TmYO$_{3}$ [C2, #5] was studied in ML-r2SCAN meta-GGA, where its C66 equals 77.4 GPa. MgNp$_{4}$Te$_{8}$ [C2/m, #12] was studied in ML-r²SCAN+rVV10, where its C66 equals 23.0 GPa. Cu2CoSnO5 [C2/m] was studied in ML-r²SCAN+U, where its C66 equals 46.2 GPa. CaSr2Ga2 [Cmc21] was studied in ML-r²SCAN+rVV10, where its C66 equals 17.8 GPa. Within ML-r²SCAN+rVV10, Y$_{3}$BiO$_{6}$ [P$\bar{1}$, #2] is found to have a C66 of 51.8 GPa. Within ML-r2SCAN meta-GGA, Li$_{2}$Nd$_{2}$Cu$_{3}$ [Cmcm, #63] is found to have a C66 of 15.9 GPa. PdTa$_{2}$O$_{6}$ [P4$_{2}$/mnm, #136] was studied in ML-r2SCAN meta-GGA, where its C66 equals 197.4 GPa. Within ML-r2SCAN meta-GGA, S$_{2}$ZnY$_{2}$ [C2/c, #15] is found to have a C66 of 38.5 GPa. Within ML-r²SCAN+U, Li$_{3}$In(PO$_{4}$)$_{2}$ [C2/c, #15] is found to have a C66 of 46.5 GPa. Ta$_{4}$Fe$_{4}$CoNi [I4/m, #87] was studied in ML-r2SCAN meta-GGA, where its C66 equals 79.1 GPa. LiCuPO4 [Imma] was studied in ML-r2SCAN meta-GGA, where its C66 equals 47.6 GPa. Within ML-r2SCAN meta-GGA, Nb$_{7}$In [I4/mmm, #139] is found to have a C66 of 47.4 GPa.